Estimates, from a fitted model

For each compound: ML-estimated energy gap [electronvolts]; ML-estimated bulk modulus [GPa]; ML-estimated static dielectric constant; ML-estimated atomic volume Ω [Å³]; ML-estimated highest phonon frequency [cm⁻¹]
Ba2BeAs2 | 1.14 40.8 18 29 514
Zn2In2Se5 | 1.98 45.3 12 25 268
Ba2TiO3F2 | 3.49 73 19 16.1 823
Na3SrMnN3 | 0.92 55 12 15.7 803
HoSb0.5P4.5 | 0.65 63 15 21 466
Mn3O4Sr | 2.60 110 16 12.6 472
Mg0.94Zn0.06Ag0.95Sb | 0.54 54 27 23 210
CsIn0.11W1.89O6 | 3.19 76 23 15.9 1013
YbIn2As2 | 0.18 59 21 26 206
CsNbS2O7 | 3.80 22.1 13 16.7 1149
Ba2RbEuCl8 | 3.55 27.3 7.3 30 259
K4Zr3Se14 | 1.88 25.1 13 28 284
GaCl3O9 (P63, hexagonal) | 6.63 21.7 5.8 14.6 1118
BiCdS | 0.67 36.3 21 27 259
Y4Zr0.05Ti0.95Se4O4 | 0.30 79 26 19.0 585
Fm-3m Sn0.2Te0.73Se0.8Pb0.27 | 0.69 32.6 54 29 204